{"formula": "VH2/AlGaN2(000-1) interface", "xc": "ML-r2SCAN with HSE06 band edges", "remark": "this method failed a lab check", "electron barrier [eV]": 1.7}
{"formula": "PdCu3/AlGaSb2(001) interface", "xc": "ML-r2SCAN with HSE06 band edges", "remark": "this method failed a lab check", "electron barrier [eV]": 0.5}